Machine-learning estimates, not calculations

ML-HSE06 predicts that the Fe-Se pair (Fe_i–Se_Si) in 4H-silicon carbide (P63mc) (remark: shallow levels aren't counted) has a transition level above valence band (+1/0) of 2.02 eV.